Estimated by a model fitted to DFT

[estimated HSE06] α-aluminum(III) oxide, vanadium interstitial complexed with aluminum-site lithium (remark: shallow levels aren't counted): trap level Et − Ev (0/+1) = 3.2 eV